Estimates from a network trained on simulations for materials that may not exist:

We ran ML-DFT (r2SCAN) on Ru₃Tb₂Ge₅ (P4₂/mmc, No. 131) and found that its universal anisotropy index is 0.092.

When BiPdIr2O6 (P-6) is calculated with ML-DFT (r2SCAN), the universal anisotropy index is 1.06.

When Al₄Au₂Sr (Cmmm, No. 65) is calculated with ML-DFT (r2SCAN), the universal anisotropy index is 1.74.

When RuZr₂P₂ (C2/m, No. 12) is calculated with ML-DFT (r2SCAN), the universal anisotropy index is 0.57.

We ran ML-DFT (r2SCAN) on Rh₁₀ScLa (Pmmm, No. 47) and found that its universal anisotropy index is 0.226.

When PbIr₃ (Pm3̄m, No. 221) is calculated with ML-DFT (r2SCAN), the universal anisotropy index is 0.49.

We ran ML-DFT (r2SCAN) on Ga₃AuLa (I4̄m2, No. 119) and found that its universal anisotropy index is 0.200.

When Sc6Sb2BiSe3 (C2/m) is calculated with ML-r2SCAN+rVV10, the universal anisotropy index is 0.86.

We ran ML-DFT (r2SCAN) on VCa₂Sr₂ (I4/mmm, No. 139) and found that its universal anisotropy index is 1.17.

We ran ML-DFT (r2SCAN) on PbPd₄Sb₃ (Imm2, No. 44) and found that its universal anisotropy index is 0.61.

We ran ML-DFT (r2SCAN) on Ga₃IrLa₃Ge₂ (P6̄2m, No. 189) and found that its universal anisotropy index is 1.21.

We ran ML-DFT (r2SCAN) on Al₂Sr₃Ge₄ (C2/m, No. 12) and found that its universal anisotropy index is 0.52.

We ran ML-r2SCAN+rVV10 on NbRb₇As₄ (Pmn2₁, No. 31) and found that its universal anisotropy index is 0.39.

We ran ML-DFT (r2SCAN) on Zr2Ga10Ni3Rh5 (Cmce) and found that its universal anisotropy index is 0.36.

When Zr₃Mg₃Y₉GeB₃ (Pm, No. 6) is calculated with ML-DFT (r2SCAN), the universal anisotropy index is 0.50.

We ran ML-DFT (r2SCAN) on Pt₄NbHf (F4̄3m, No. 216) and found that its universal anisotropy index is 0.198.